ML-DFT (r2SCAN) gives Pd6Cu5Ag intermetallic (space group Cmmm, orthorhombic) a reflectance at 633 nm of 62.3 %. ML-r2SCAN+rVV10 predicts that Sr2OBi2 (space group C2/m) has a R_min at the reflectivity dip of 31.7 %.